Formula & Space group & Case & Method & Ionization energy [eV] \\
\hline
Zn2NiSeO6 & R3 & (10-17) surface, from the bulk band edges & ML-r²SCAN & 6.96 \\